Estimates, from a fitted model

For each compound: ML-estimated melting point [K]; ML-estimated volume per atom [Å³ per atom]; ML-estimated thermal conductivity [W/(m K)]
LiGa(SnSe$_3$)$_2$ = 962 27 1.1
Na$_8$CeO$_6$ = 1287 14.2 3.6
KI2Cl5 = 395 32 0.64
Cd$_3$(EuO$_3$)$_2$ = 1751 14.4 3.7
Dy$_3$Al$_5$S$_{12}$ (Ia$\bar{3}$d, cubic) = 1556 20 2.8
Nb$_2$Pt$_3$O$_{11}$ = 1676 11.1 11
FeI3 = 619 36 1.1
Ce$_2$Al = 1031 28 5.2
Gd$_4$YNi = 1114 29 1.7
Cl$_6$Co$_2$IRb = 649 26 0.77
KSn2I5 = 617 39 0.42
SiW = 2453 13.9 28
Cr$_2$Pt = 1917 13.4 17
La$_5$Al$_4$ = 1217 28 1.3
Rb3Pd = 505 52 18
Mg$_3$(AsO$_4$)$_2$ (magnesium arsenate) = 1654 12.2 4.8
PCl$_5$ (phosphorus pentachloride) (C2/c, monoclinic) = 257 28 1.2
RbSrF$_3$ (rubidium strontium fluoride) = 1373 20 2.4
BrN = 237 28 2.0
AsSBr = 473 26 1.4
BaIn$_2$GeO$_6$ = 1807 14.4 2.9
NaPrO$_2$ = 2021 15.3 3.1
Nd$_{26}$Mg$_9$Pd$_8$ = 990 29 2.3
H$_3$As = 221 14.8 5.4